Machine-learning estimates, not calculations

formula & space group & system & theory & remark & result \\
\hline
HfZrO4 & Pc & P on Zr's site next to S on O's site, an ordered alloy & ML-HSE06 & - & binding energy with pair and constituents neutral 1.31 eV \\
zinc-blende CdTe & F-43m & K_i-Mn_i pair & ML-HSE06 & shallow levels aren't counted & ε(+3/+2) − E_V 0.04 eV \\